Estimates from a network trained on simulations for known or invented materials (not first-principles results).

With ML-r²SCAN+rVV10 shifted to the HSE06 gap, we obtain for B₁₄H₁₀CdF₂O₅ (P2/c, monoclinic) an Abbe no. of 38.
With ML-r²SCAN, we obtain for CaMg3Au (P21/m) a V/N of 24 A^3/atom.
Calculations on Bi₅Pt₂Sr₄ (P2/m, monoclinic) with ML-r²SCAN+rVV10 yield a −ε′/ε″ (633 nm) of 0.2.
Calculations on NbFeScO₆ (P4₂nm, tetragonal) with ML-r²SCAN and HSE06 yield a largest longitudinal piezoelectric stress constant of 0.8 C/m².
With ML-r²SCAN, we obtain for CsVO2(SO4) (Pbcm) an electron m* (∥ c) of 6 m_e.
With ML-r²SCAN, we obtain for U2Rh2In (P4/mbm) a wavelength of the reflectance dip of 465 nm.
With ML-r²SCAN+rVV10 and r²SCAN, we obtain for Cd₂K₃Cl₇ (I4/mmm, tetragonal) a position of the strongest infrared absorption band of 230 1/cm.
With ML-r²SCAN+rVV10, we obtain for La₆Sb₂PSe₃ (C2/m, monoclinic) an ε_2^inter(0.5 eV) of 18.